Estimates, from a fitted model

# ML-estimated energy of formation [eV/atom]
Na4Mn3Mg3Si4S19 = -1.17
Cd2C (Fm-3m) = 0.60
Tb5Te3 = -1.25
CaSc2Fe3Sn = -0.35
AgRuF5 = -1.71
NiF = -1.41
Sr2Dy3FeH15 = -0.57
ReI4 = -0.12
CeSn2O6 = -2.53
Sc0.7Zr0.3Br3.3 (Pm-3m) = -1.86
Nd4PdO7 = -3.23
PO = -1.60
Ca3CrO6 = -2.78
Y0.8Tm0.2B5.7 = -0.45
AgZrSN = -1.16
Al5In3 = 0.04
Sb1.85Bi0.15Se3 = -0.26
Ga3Mg5 = -0.17
CrCa5Se8 = -1.64
Pb6Br2O11 = -0.90
Co3Au = 0.07
Ga4C3 = 0.16
OPSbZn4 = -0.58
Ho4Zr = -0.07